formula	symmetry	case	theory	remark	result
KMg6Ni12P3O28	Pmmn	-	ML-r2SCAN+U+rVV10	-	electron band mass 4 m_0
Ca2Co	Pnma	-	ML-r2SCAN+rVV10	-	formation energy per atom 0.2 eV per atom
Ba2NdGa10Ge2H22Cl3	P-1	-	ML-r2SCAN+rVV10	-	electron band mass 0.9 m_0
(10-11) Ba2La2O5 surface	R-3m	-	ML-r2SCAN+rVV10	-	specific surface energy 0.9 J/m2
AgAl5S8	F-43m	point defect Al_i, growth conditions giving the lowest defect formation energy	ML-r2SCAN with HSE06 band edges	further charges may be stable	formation energy with the Fermi level at midgap 2.5 eV
MgSi4O9	C2	-	ML-DFT (r2SCAN)	-	ε_inf 2.3
La4Rh3 on c-BN(001)	-	-	ML-DFT (r2SCAN)	-	specific interfacial energy 3.0 J/m2
Pt3Hf on amorphous Al2O3 with 7 O/nm² between them	-	-	ML-DFT (r2SCAN)	a learned potential made the glass	rigid work of separation 3.1 J/m2
Tl3NbSe3S	R3m	pair of Se_Tl and Tl_Se antisite defects, charge: 0	ML-r2SCAN+rVV10	-	swap energy ΔE_swap for two nearby atoms 2.3 eV
amorphous Si92La8 oxynitride with 43% N	-	-	ML-DFT (r2SCAN)	a learned potential made the glass	static relative permittivity 8
amorphous Sb15Ga7Te73Se5	-	-	ML-hybrid DFT (HSE06)	a learned potential made the glass	predicted band gap excluding tail states 1.2 eV
cubic NaCl (100) on top of tetragonal ZnSnAs2 (110)	-	-	ML-r2SCAN+rVV10 with HSE06 band edges	-	Ev(NaCl) - Ev(ZnSnAs2) -3.2 eV
In0.1875Al0.625Ga0.1875P/In0.1875Ga0.8125P heterojunction on AlAs0.5P0.5(110)	-	-	ML-HSE06 + spin-orbit coupling	this method failed a lab check	Ev(In0.1875Al0.625Ga0.1875P) - Ev(In0.1875Ga0.8125P) -0.4 eV
In(101) on LaInO3(010) (orthorhombic perovskite structure)	-	-	ML-r2SCAN+rVV10	this method failed a lab check	work of separation W_sep 1.9 J/m2
YLaO2(O2)	Cm	point defect N_O	ML-r2SCAN with HSE06 band edges	further charges may be stable	(+1/0) CTL above the VBM 2.1 eV
Fm-3m NbN(100) on F-43m AlP(100)	-	-	ML-r2SCAN+rVV10	this method failed a lab check	work of separation W_sep 1.6 J/m2
InP covered by a-Er0.6Al0.4O1.5	-	-	ML-r2SCAN with hybrid band edges	a learned potential made the glass; this method failed a lab check; 4f levels left out	conduction band discontinuity (barrier for electrons) 2.6 eV
Ni3Sb on CdSe(0001)	-	-	ML-r2SCAN with HSE06 band edges	this method failed a lab check	n-type Schottky barrier height -0.1 eV
(100) Sr3AlWN5 surface	C2/c	-	an ML model of the study of adsorption in HSE06+D4 (starting from r2SCAN's structures)	-	ΔE_ads(CO) at the HSE06-D4 level -1.2 eV
Mg4SnAs2Se3	I-4m2	-	ML-DFT (r2SCAN)	-	ε_inf 6.0
BaBeO2	I-42d	-	ML-DFT (r2SCAN)	-	ε_inf 3.8
Pnnm NiSb2(110) on Pa-3 MgSe2(100), fit 2	-	-	ML-r2SCAN+rVV10	this method failed a lab check	work of separation W_sep 0.7 J/m2
Si0.375Ge0.625/Ge0.96875Sn0.03125 heterojunction on GaAs(001)	-	-	ML-HSE06 + spin-orbit coupling	this method failed a lab check	Ev(Si0.375Ge0.625) - Ev(Ge0.96875Sn0.03125) -0.4 eV
GdBiO3	R-3	-	ML-DFT (r2SCAN)	-	electron band mass 0.8 m_0
Nb7SnO	Imma	-	ML-DFT (r2SCAN)	-	predicted Eg 0.0 eV
GaAsS4	P222	-	ML-r2SCAN+rVV10	-	effective mass of a hole (m*h) 1.8 m_0
RbAgCeF6	P312	-	ML-r2SCAN, quasi-harmonic to first order	-	r2SCAN-calculated average linear thermal expansivity at T = 300 K 23 ×10⁻⁶ K⁻¹
Sn (100)/1L MoTe2 junction	-	-	ML-r2SCAN+rVV10 with HSE06 band edges	this method failed a lab check	n-type Schottky barrier height 0.6 eV
InPO2S2	C2	(20-1) surface	ML-DFT (r2SCAN)	-	VBM depth below vacuum 6.9 eV
ScMn6GaSn5	P-6m2	-	ML-DFT (r2SCAN)	-	predicted Eg 0.0 eV
Ac2MgSiN4	P21/m	at 300 K	ML-DFT (r2SCAN)	-	κ_lat without phonon-isotope scattering 4 W m-1 K-1
anti-ThCr2Si2-type Gd2BiO2 (103) contact on tetragonal MgSiAs2 (100), fit 3	-	-	ML-r2SCAN+rVV10 with HSE06 band edges	this method failed a lab check; 4f levels left out	n-type Schottky barrier height 1.1 eV